junction between LaLu$_{0.5}$Al$_{0.5}$O$_3$ and YLuO$_3$ on PrScO$_3$(001); an ML model of a dielectric-dependent hybrid + spin-orbit coupling (remark: this method failed a lab check); VBO (LaAl$_{0.5}$Lu$_{0.5}$O$_3$ − YLuO$_3$) -0.17 eV
SrZn$_2$As$_2$ (space group No. 164), Sr$_{\mathrm{Zn}}$, in the growth that favours it most; ML-r2SCAN+rVV10 with HSE06 band edges (remark: further charges may be stable); formation energy for E$_F$ in the middle of the band gap 1.81 eV
Ca4Ho6O13 (space group I-43m), (100) surface; ML-RPBE; E$_{ads}$(H) from RPBE 0.23 eV
CaNi (space group No. 221); ML-r2SCAN; resistivity ρ at 300 K 9.5 uOhm cm
Y(0001)/tetragonal zirconia-structured ZrO$_2$(101) interface; ML-r2SCAN+rVV10 (remark: this method failed a lab check); work of separation 2.15 J/m^2
glassy Te$_{56}$In$_{37}$Bi$_7$; ML-r2SCAN with HSE06's shift (remark: a learned potential made the glass; this method failed a lab check); estimated E$_{Tauc}$ 0.83 eV
glassy La$_2$O$_3$-SiO$_2$-Al$_2$O$_3$ (molar ratio 52.3:43.8:3.9); ML-r2SCAN (remark: a learned potential made the glass); estimated band gap including tail states 4.28 eV
InAs0.0625P0.9375/In0.75Al0.25Sb on InP(001); ML-HSE06 + spin-orbit coupling (remark: this method failed a lab check); CBO (In$_{0.75}$Al$_{0.25}$Sb − InAs$_{0.0625}$P$_{0.9375}$) 0.37 eV
O2H9GaN2 (space group Cc); ML-r2SCAN+rVV10; effective mass (holes) 5.8 m₀
LaPt2CuSi2 (space group P-3m1); ML-HSE06; estimated band-gap energy 0.00 eV
Ra$_2$Zn (space group No. 140); ML-r2SCAN; estimated band-gap energy 0.00 eV
Ca$_2$SiO$_4$ (space group No. 62); ML-r2SCAN; bulk modulus B 100 GPa
amorphous Zr79Sc21 oxide; ML-r2SCAN+rVV10 (remark: a learned potential made the glass); energy of formation -3.70 eV/atom
UY$_3$W$_4$ (space group No. 47), (011) surface plane; ML-r2SCAN; workfunction 2.87 eV
W, isolated Te solute atom; ML-r2SCAN; enthalpy of dissolution of the solute from its elemental form 3.34 eV
BaZrP$_2$ (space group No. 141); ML-r2SCAN; bulk modulus B 69 GPa